Estimates, from a fitted model

ML-estimated enthalpy of formation from the elements [eV per atom]
Nb2ZnCl12 (niobium zinc chloride): -1.40
HfSi2.8Ca0.2: -0.52
Se4SnZn2: -0.66
Cr(OH)2: -1.43
LaFeS3 (lanthanum iron sulfide): -1.56
HoBrO: -3.29
Ca2OSe: -2.74
In2WO6: -2.04